Formula & Space group & Case & Functional & Remark & Result \\
\hline
tetragonal Bi$_2$CCa$_6$ (113) & P4/mmm, no. 123 & - & ML-DFT-r2SCAN & - & surface energy σ 0.7 J/m2 \\
monoclinic lanthanum tantalate & C2/c, no. 15 & - & ML-r²SCAN, quasi-harmonic to first order & - & α$_V$/3 at room temperature (r2SCAN) 10 ×10⁻⁶ K⁻¹ \\
monoclinic Ga$_2$Gd$_4$S$_9$ & P2$_1$/c, no. 14 & - & ML-DFT-r2SCAN & - & r2SCAN high-frequency relative permittivity 6.7 \\
tetragonal AlBe$_2$LiS$_4$ & I$\bar{4}$2m, no. 121 & - & ML-HSE06+D3 & - & predicted energy gap 4.2 eV \\
monoclinic MnNO$_5$RuV & Cc, no. 9 & - & ML-r²SCANh & - & predicted energy gap 1.0 eV \\
triclinic As$_2$BiGeNaSn$_2$ & P$\bar{1}$, no. 2 & - & ML-HSE06 with spin-orbit coupling & - & predicted energy gap 0.4 eV \\
two-layer SnCAsH$_3$O$_3$ slab & - & - & ML-r²SCAN+rVV10 & this method failed a lab check & work of separation W$_{sep}$ 0.23 J/m2 \\
monoclinic Mo$_2$O$_{10}$Zn$_2$ & P2$_1$/c, no. 14 & - & ML-DFT-r2SCAN & - & rigidity modulus 19 GPa \\
tetragonal Be$_2$K$_2$Li$_4$O$_5$ & P4$_2$/mnm, no. 136 & Cl at the O position & ML-DD-RSH-CAM & further charges may be stable & E(0/+) - E$_{VBM}$ 7.0 eV \\
tetragonal Pt$_9$Sn$_2$Zn & P4/mmm, no. 123 & - & ML-DFT-r2SCAN & - & rigidity modulus 72 GPa \\
MgSiON glass (25.4 at.% Mg, 20.7 at.% Si, 28 at.% O and 25.9 at.% N) & - & - & ML-DFT-r2SCAN & a learned potential made the glass & static relative permittivity ε$_r$ 9 \\
glassy Ca-Pd (32 at.% Pd, balance Ca) & - & - & ML-DFT-r2SCAN & a learned potential made the glass; the modulus is about 15% above a fully relaxed glass's & tensile modulus 27 GPa \\
monoclinic Ag$_6$Al$_6$S$_{11}$SbTe$_3$Tl & C2, no. 5 & F at the S position & ML-DD-RSH-CAM & further charges may be stable & E(−/0) - E$_{VBM}$ 1.6 eV \\
C10H7F3N2O2 & P21 & - & ML-r²SCAN+rVV10 & - & effective mass of electrons 7 m0 \\
FrScMgSe3 & Cmcm & - & ML-r²SCAN+rVV10 & - & m$_h$ 0.8 m0 \\
β-Al$_{0.75}$In$_{0.5}$Ga$_{0.75}$O$_3$/β-Al$_{0.25}$In$_{0.25}$Ga$_{1.5}$O$_3$ heterojunction on β-Al$_{1.5}$Ga$_{0.5}$O$_3$(010) & - & - & an ML model of a dielectric-dependent hybrid+SOC & this method failed a lab check & E$_v$(β-Al$_{0.75}$In$_{0.5}$Ga$_{0.75}$O$_3$) - E$_v$(β-Al$_{0.25}$In$_{0.25}$Ga$_{1.5}$O$_3$) 0.1 eV \\
orthorhombic Ca$_6$Ga$_5$Ge$_3$P$_7$Sb$_4$ & Cmc2$_1$, no. 36 & - & ML-G0W0 with spin-orbit coupling & - & predicted energy gap 0.9 eV \\
NaLuF4 & I41/a & - & ML-DFT-r2SCAN & - & bulk elastic modulus 77 GPa \\
sinoite (disilicon dinitride oxide) & - & Te at the O position & an ML model of the study of a defect (r²SCAN, against HSE06's band edges) & further charges may be stable & ΔH$_f$ of the defect at E$_F$ = E$_{VBM}$ + E$_g$/2 in its most favorable growth limit 3.0 eV \\
monoclinic AgPt$_2$Sn$_4$ & C2/m, no. 12 & - & ML-DFT-r2SCAN & - & formation energy per atom -0.3 eV atom⁻¹ \\
orthorhombic LaO$_4$SbSiTh (100) & Pbcm, no. 57 & from the bulk band edges & ML-DFT-r2SCAN & - & ionization potential 3.9 eV \\
CoRh2Se4 & C2/m & (100) surface & an ML model of the study of adsorption in HSE06+D4 (starting from r²SCAN+rVV10's structures) & - & S adsorption energy (HSE06+D4) -0.6 eV \\
cubic boron arsenide & F$\bar{4}$3m, no. 216 & Se at the As position, at the allowed chemical potentials that minimize its formation energy & ML-r²SCAN with HSE06 band edges & further charges may be stable & defect formation energy at mid-gap 1.7 eV \\
orthorhombic Bi$_2$GaInO$_6$ (001) & Amm2, no. 38 & - & ML-RPBE & - & DFT (RPBE) adsorption energy for Cl* 0.3 eV \\